Estimated by a model fitted to DFT

{"compound": "orthorhombic LaRh(001) with an orthorhombic Pd3S(001) overlayer", "method": "ML-estimated r²SCAN+rVV10", "work of separation W_sep [J/m^2]": 3.1}